monoclinic Li2CoMnNi2(BO3)4 (#3); ML-r2SCAN; estimated band gap: 0.57 eV